A fitted model's guesses for possibly hypothetical materials:

Task: estimate the ML-r2SCAN+rVV10 result for the CuAu (101)/BeAl2O4 (101) (olivine structure) interface (remark: this method failed a lab check).
Answer: work of separation 0.99 J/m²

Task: estimate the ML-r2SCAN with HSE06 band edges result for interstitial calcium in Ca2WO4 [P-4m2] (remark: further charges may be stable).
Answer: transition level above valence band (+1/0) 1.75 eV

Q: What does ML-r2SCAN+U give for Ca8SnCo3Si8O28 [P-4]?
A: The electron effective mass is 1.82 electron masses.

Task: estimate the ML-r2SCAN+rVV10 result for the K (110)/TiB (210) (FeB structure) interface (remark: this method failed a lab check).
Answer: work of separation 0.97 J/m²

Q: What does ML-r²SCAN give for amorphous B2O3–SnO2–SiO2 (60 mol% B2O3, 20.8 mol% SnO2, 19.2 mol% SiO2) (remark: a learned potential made the glass)?
A: The static dielectric constant is 4.59.

Task: estimate the ML-HSE06 result for interstitial As in Rb3BAs2 [C2/c] (remark: further charges may be stable).
Answer: transition level above valence band (0/-1) 1.07 eV

Task: estimate the ML-HSE06 with spin–orbit coupling result for a GaAs0.6875P0.3125/GaAs0.5625P0.4375 heterostructure, strained to In0.25Ga0.75As (001) (remark: this method failed a lab check).
Answer: electron barrier from the first layer into the second 0.08 eV

Task: estimate the ML-r²SCAN result for amorphous SiO2/HfO2 with an oxide layer of 75% Yb and 25% Lu (remark: a learned potential made the glass; this method failed a lab check; the HfO2 is largely crystalline).
Answer: threshold shift -0.262 V

Task: estimate the ML-r²SCAN result for BaLa2F8 [Ima2].
Answer: electron effective mass 20.3 electron masses

Q: What does an ML model of a dielectric-dependent hybrid with spin–orbit coupling give for LaGa0.25In0.75O3/Ba0.5Ca0.5Sn0.25Ge0.75O3 on Sc0.5La0.5LuO3(001) (remark: this method failed a lab check)?
A: The electron barrier from the first layer into the second is -2.76 eV.

Q: What does ML-r²SCAN give for Ni4Sn2TaAsO13 [C2] (temperature: 300)?
A: The mean lattice thermal conductivity with one isotope of each element at 300 K by the Boltzmann equation in r2SCAN is 8.3 W/(m K).

Task: estimate the ML-r²SCAN result for Cs2GeF6 (cesium hexafluorogermanate) [P4_2/mnm].
Answer: formation energy -3.01 eV per atom